Surrogate-model predictions

ML-predicted HSE06 gives a single Cl atom replacing N adjacent to Hf on the Ga sublattice in wurtzite GaN a binding energy (positive if they attract) (between neutral defects) of 0.17 eV.